Estimates for ideal, clean interfaces

Formula & Theory & Remark & Work of separation [J/m²] \\
\hline
film of LaMg(100) [Pm-3m] on NaI(100) [Fm-3m] & ML-estimated r2SCAN+rVV10 & this method failed a lab check: work of separation & 0.4 \\
film of WO3(001) [P4/nmm] on SrTiO3(100) [Pm-3m] & ML-estimated r2SCAN+rVV10 & - & 0.5 \\